* MgNi2SnGe6O16 [Fmm2]: ML-r²SCAN+U heat of formation -1.82 eV per atom
* Ac3O4At [P4/mmm]: ML-DFT-r2SCAN effective mass (holes) 1.43 m_0
* strontium(111)/rock salt-structured magnesium oxide (001): ML-r²SCAN+rVV10 with HSE06 band edges n-type barrier height 2.13 eV
* Nd2MgSnO6 [P21/m], temp. 300 K: ML-DFT-r2SCAN isotope-pure lattice thermal conductivity (LTC) 4.5 W m⁻¹ K⁻¹
* β-Al1.25In0.25Ga0.5O3/β-Ga1.75In0.25O3 heterojunction, coherently strained to (−201)-oriented β-Al0.25Ga1.75O3: an ML model of a dielectric-dependent hybrid + spin-orbit coupling (remark: this method failed a lab check) conduction band offset ΔE_c (positive if lower in β-Al1.25In0.25Ga0.5O3) -0.81 eV
* C72Si28 glass (2.896 g/cm3): ML-r²SCAN+rVV10 (remark: a learned potential made the glass) ΔE_f 0.50 eV per atom
* FeGeO3(OH) [P21/c], at 300 K: ML-r²SCAN+U isotope-pure lattice thermal conductivity (LTC) 11.7 W m⁻¹ K⁻¹
* 29.1Al2O3–58.2SiO2–12.8Y2O3 glass (mol%): ML-r²SCAN+rVV10 (remark: a learned potential made the glass) ΔE_f -3.22 eV per atom
* ReRu7 [P-6m2]: ML-DFT-r2SCAN intrinsic resistivity at 300 K 11.0 μΩ·cm
* molybdenum difluoride dioxide [Fmm2], Mo–O exchange defect, charge: 0: ML-DFT-r2SCAN swap energy ΔE_swap for two nearby atoms 7.74 eV
* Tl3AlSb2Te2Se4 [C2/m]: ML-DFT-r2SCAN estimated energy gap 0.69 eV
* face-centered cubic silver, dilute Ru dopant: ML-DFT-r2SCAN solution enthalpy referenced to the pure solute element 2.03 eV
* BaAg2GeS4 [I222]: ML-r²SCAN+rVV10 estimated energy gap 0.92 eV
* Ag host with Pb solute at T = 400 K: ML-DFT-r2SCAN ΔG_seg at grain boundaries -0.34 eV
* ZnBe3Te4 [P-43m]: ML-DFT-r2SCAN ε_inf 7.06
* RhPt2Al4 [R-3m]: ML-PBEsol + spin-orbit coupling intrinsic resistivity at 300 K 7.5 μΩ·cm